{"formula": "Ba2Zn5Ge2", "sg": "P4/mmm", "xc": "ML-DFT-r2SCAN", "R_min at the reflectivity dip [%]": 51}